Approximate values from a learned model (not calculations)

Crystal & Space group & Case & Theory & Remark & Result \\
\hline
Ag3 Er2 K1 Te5 & Cmcm & temp. 300 K & ML-r2SCAN+rVV10 & - & κ_L (isotopically pure) 0.6 W/mK \\
Cd1 Hg1 Mg3 Sb4 Se11 & Fmm2 & (101)-oriented surface & ML-r2SCAN & - & E_surf 0.3 J/m2 \\
Be2 Mg3 N4 & R3̄m & (0001)-oriented surface & an ML model of the study of adsorption in HSE06 (starting from r2SCAN's structures) & - & Cl adsorption energy (HSE06) -0.6 eV \\
Li2 O8 Re1 Tc1 & Cmcm & - & ML-r2SCANh & without LO-TO splitting & highest Γ-point phonon frequency 1049 cm⁻¹ \\
O1 Te2 Y2 & C2/m & (010)-oriented surface, from the bulk band edges & ML-HSE06 & - & E_vac − E_VBM 4.8 eV \\
Ba1 Bi1 Sb1 Te1 & R3m & Sn atom occupying a Sb lattice site & an ML model of the study of a defect (r2SCAN+rVV10, against HSE06's band edges) & further charges may be stable & defect formation energy at mid-gap under the most favorable growth conditions 0.4 eV \\
Li2GaBSe4 & I-4 & - & ML-r2SCAN+rVV10 & - & G 23 GPa \\
Fe3 Mg1 O12 P3 & P1 & O monovacancy & ML-DD-RSH-CAM & further charges may be stable & (+1/0) donor level above the valence band 2.0 eV \\
hexagonal tantalum disilicide (101̄0)/cubic strontium titanate (100) Schottky contact & - & - & ML-r2SCAN+rVV10 with HSE06 band edges & this method failed a lab check & n-type Schottky barrier 0.3 eV \\
Cu3 Ga9 Ti10 V2 & Immm & - & ML-r2SCAN & - & G 79 GPa \\
LiCrTi2N4 & Imma & - & ML-r2SCAN & - & G 177 GPa \\
Br8 K1 Li4 Na3 & P3̄m1 & - & ML-HSE06, on the structure from r2SCAN & - & ion-clamped dielectric constant from the HSE06 hybrid functional 2.8 \\